{"compound": "In4SnTe7 (indium tin telluride)", "space_group": "Pc", "method": "ML-r²SCAN+rVV10", "gap to the next-higher conduction band [eV]": 0.0}
{"compound": "AcZnIO6", "space_group": "P312", "method": "ML-r2SCAN", "gap to the next-higher conduction band [eV]": 3.1}